# Values estimated by a neural network for real and hypothetical materials (not calculations)

1. Sm3YSc4 (Pmn21), Y and Sm on each other's sites, charge: 0: ML-r²SCAN energy to exchange two nearby atoms -0.1 eV
2. Nb2RuIr (P4/mmm), Ru and Ir on each other's sites, charge: 0: ML-r²SCAN energy to exchange two nearby atoms -0.1 eV